{"compound": "Co with Zr in solid solution (600 K)", "method": "ML-r2SCAN meta-GGA", "free energy of grain boundary segregation [eV]": -0.99}
{"compound": "Fe in Cu at 800 K", "method": "ML-r2SCAN meta-GGA", "free energy of grain boundary segregation [eV]": -0.14}
{"compound": "F impurity in HCP Co at T = 650 K", "method": "ML-r2SCAN meta-GGA", "free energy of grain boundary segregation [eV]": -1.13}
{"compound": "Ta in Al at 550 K", "method": "ML-r2SCAN meta-GGA", "free energy of grain boundary segregation [eV]": -0.32}
{"compound": "Ni with Bi in solid solution (850 K)", "method": "ML-r2SCAN meta-GGA", "free energy of grain boundary segregation [eV]": -1.14}
{"compound": "Pt with O in solid solution (550 K)", "method": "ML-r2SCAN meta-GGA", "free energy of grain boundary segregation [eV]": -0.53}
{"compound": "Ti with Re in solid solution (400 K)", "method": "ML-r2SCAN meta-GGA", "free energy of grain boundary segregation [eV]": -0.43}
{"compound": "Se in Ru at 800 K", "method": "ML-r2SCAN meta-GGA", "free energy of grain boundary segregation [eV]": -1.19}
{"compound": "Zr impurity in HCP Co at T = 450 K", "method": "ML-r2SCAN meta-GGA", "free energy of grain boundary segregation [eV]": -0.91}
{"compound": "Pd with Al in solid solution (750 K)", "method": "ML-r2SCAN meta-GGA", "free energy of grain boundary segregation [eV]": -0.16}
{"compound": "Ni with N in solid solution (750 K)", "method": "ML-r2SCAN meta-GGA", "free energy of grain boundary segregation [eV]": -0.82}
{"compound": "Ti with As in solid solution (600 K)", "method": "ML-r2SCAN meta-GGA", "free energy of grain boundary segregation [eV]": -0.46}
{"compound": "Ag with La in solid solution (450 K)", "method": "ML-r2SCAN meta-GGA", "free energy of grain boundary segregation [eV]": -0.98}
{"compound": "Cu with Tl in solid solution (700 K)", "method": "ML-r2SCAN meta-GGA", "free energy of grain boundary segregation [eV]": -0.73}
{"compound": "Cu with Ge in solid solution (600 K)", "method": "ML-r2SCAN meta-GGA", "free energy of grain boundary segregation [eV]": -0.39}
{"compound": "O in Al at 700 K", "method": "ML-r2SCAN meta-GGA", "free energy of grain boundary segregation [eV]": -0.31}